Estimates for ideal, clean interfaces

[ML-predicted r2SCAN+rVV10] Ir3Si4 (100)/Mo2B (101) junction: work of separation = 4.84 J/m²
[ML-predicted r2SCAN+rVV10] Fm-3m Al(110) on C2/m TaAs2(20-1): work of separation = 1.73 J/m²
[ML-predicted r2SCAN+rVV10] CuMnAs (100)/Ba2ZnN2 (101) junction (remark: this method failed a lab check: work of separation): work of separation = 0.66 J/m²
[ML-predicted r2SCAN+rVV10] WSe2 (0001)/ilmenite-type CaSnO3 (0001) junction: work of separation = 0.45 J/m²
[ML-predicted r2SCAN+rVV10] cubic TaN (100)/Rb2PtCl6 (100) junction (remark: this method failed a lab check: work of separation): work of separation = 0.45 J/m²
[ML-predicted r2SCAN+rVV10] P42/mnm TiO2(100) on P63/mmc LiO(10-12): work of separation = 1.82 J/m²
[ML-predicted r2SCAN+rVV10] RuO2 (101)/TlI (010) junction (remark: this method failed a lab check: work of separation): work of separation = 0.56 J/m²
[ML-predicted r2SCAN+rVV10] TmMg (100)/BiOF (001) junction (remark: this method failed a lab check: work of separation): work of separation = 2.49 J/m²
[ML-predicted r2SCAN+rVV10] YAg (110)/ThCl4 (101) junction (remark: this method failed a lab check: work of separation): work of separation = 0.81 J/m²
[ML-predicted r2SCAN+rVV10] Rh (111)/Li2O (111) junction (remark: this method failed a lab check: work of separation): work of separation = 0.89 J/m²
[ML-predicted r2SCAN+rVV10] ThRh3 (111)/LaZn5 (11-21) junction: work of separation = 3.18 J/m²
[ML-predicted r2SCAN+rVV10] Fm-3m ThN(111) on P63mc ZnS(10-10) [4H polytype] (remark: this method failed a lab check: work of separation): work of separation = 1.99 J/m²
[ML-predicted r2SCAN+rVV10] V3Sn (100)/BaPd (010) junction: work of separation = 1.5 J/m²
[ML-predicted r2SCAN+rVV10] BaTe3 (100)/BaAl2O4 (0001) junction: work of separation = 0.41 J/m²
[ML-predicted r2SCAN+rVV10] TmTl (111)/Ta2N (0001) junction: work of separation = 3.27 J/m²
[ML-predicted r2SCAN+rVV10] Im-3m Nb(111) on Fm-3m Pt(100): work of separation = 6.29 J/m²
[ML-predicted r2SCAN+rVV10] CuRhO2 (10-14)/HfSiO4 (101) junction: work of separation = 0.88 J/m²
[ML-predicted r2SCAN+rVV10] BP (110)/BeF2 (10-10) junction: work of separation = 1.15 J/m²
[ML-predicted r2SCAN+rVV10] Cs (110)/TaSe3 (001) junction: work of separation = 1.19 J/m²
[ML-predicted r2SCAN+rVV10] TaNi2 (001)/BAsO4 (100) junction (remark: this method failed a lab check: work of separation): work of separation = 0.87 J/m²
[ML-predicted r2SCAN+rVV10] TiAl (001)/NdTe (100) junction: work of separation = 2.26 J/m²
[ML-predicted r2SCAN+rVV10] CrB (021)/MnIr (112) junction: work of separation = 5.23 J/m²
[ML-predicted r2SCAN+rVV10] Co2FeAl (110)/V5Si3 (110) junction: work of separation = 4.8 J/m²
[ML-predicted r2SCAN+rVV10] Cu2HgGeS4 (001)/PrOCl (001) junction: work of separation = 0.45 J/m²